Estimated by a model fitted to DFT

| compound | method | remark | W_sep [J/m^2] |
|---|---|---|---|
| cubic Cu (100) grown on orthorhombic FeSi2 (010) | surrogate r2SCAN+rVV10 | this method failed a lab check: work of separation | 2.4 |